Properties predicted by machine learning.

ML-r2SCAN+rVV10 run on amorphous AlHfON (28.3 at.% Al, 12.7 at.% Hf, 41.3 at.% O and 17.7 at.% N) (remark: a learned potential made the glass) finished: density = 5.67 g/cm³
ML-r2SCAN+rVV10 run on amorphous Ti–Sb–Te (12 at.% Ti, 27 at.% Sb and 61 at.% Te) (remark: a learned potential made the glass) finished: density = 5.62 g/cm³
ML-r2SCAN+rVV10 run on amorphous silicon sodium zirconium oxide (Na/(Si+Na+Zr) = 0.23, Zr/(Si+Na+Zr) = 0.09) (remark: a learned potential made the glass) finished: density = 2.55 g/cm³
ML-r2SCAN+rVV10 run on amorphous Hf–Ga–S (78 at.% Hf, 6 at.% Ga and 16 at.% S) (remark: a learned potential made the glass) finished: density = 12.66 g/cm³
ML-r2SCAN+rVV10 run on amorphous ITZO (In:Zn:Sn = 65:22:13) (remark: a learned potential made the glass) finished: density = 6.66 g/cm³
ML-r2SCAN+rVV10 run on amorphous silicon tantalum zirconium oxide (Ta/(Si+Ta+Zr) = 0.17, Zr/(Si+Ta+Zr) = 0.13) (remark: a learned potential made the glass) finished: density = 3.47 g/cm³
ML-r2SCAN+rVV10 run on amorphous silicon calcium zirconium boron oxide (Ca/(Si+Ca+Zr+B) = 0.15, Zr/(Si+Ca+Zr+B) = 0.12, B/(Si+Ca+Zr+B) = 0.1) (remark: a learned potential made the glass) finished: density = 2.72 g/cm³
ML-r2SCAN+rVV10 run on amorphous titanium hafnium silicon oxide (Ti0.52Hf0.33Si0.15O2) (remark: a learned potential made the glass) finished: density = 5.54 g/cm³
ML-r2SCAN+rVV10 run on amorphous Ge–P–Te–S (6 at.% Ge, 30 at.% P, 44 at.% Te and 20 at.% S) (remark: a learned potential made the glass) finished: density = 4.27 g/cm³
ML-r2SCAN+rVV10 run on amorphous lead bismuth oxide (Bi/(Pb+Bi) = 0.2) (remark: a learned potential made the glass) finished: density = 8.11 g/cm³
ML-r2SCAN+rVV10 run on amorphous lead yttrium oxide (Y/(Pb+Y) = 0.44) (remark: a learned potential made the glass) finished: density = 6.99 g/cm³
ML-r²SCAN run on amorphous Hf–Mo–Y (61 at.% Hf, 29 at.% Mo and 10 at.% Y) (remark: a learned potential made the glass) finished: density = 11.79 g/cm³
ML-r²SCAN run on amorphous Zr–Nb–Ta–P (61 at.% Zr, 26 at.% Nb, 3 at.% Ta and 10 at.% P) (remark: a learned potential made the glass) finished: density = 7.08 g/cm³
ML-r²SCAN run on amorphous Ni–Si–B–P (64 at.% Ni, 9 at.% Si, 3 at.% B and 24 at.% P) (remark: a learned potential made the glass) finished: density = 7.02 g/cm³
ML-r2SCAN+rVV10 run on amorphous Zr–Ag–S (77 at.% Zr, 10 at.% Ag and 13 at.% S) (remark: a learned potential made the glass) finished: density = 6.66 g/cm³
ML-r2SCAN+rVV10 run on amorphous hafnium phosphorus niobium oxide (P/(Hf+P+Nb) = 0.32, Nb/(Hf+P+Nb) = 0.17) (remark: a learned potential made the glass) finished: density = 5.80 g/cm³